Neural-network predictions for materials that may not exist (not first-principles results).

ML-DFT-r2SCAN run on calcium nickel oxide Ca2Ni3O8 (#29) finished: mean linear CTE at 300 K = 6.5 ppm/K
ML-r²SCAN+U run on lead manganese fluoride PbMnF6 (#225) finished: formation energy from the elements = -2.65 eV atom⁻¹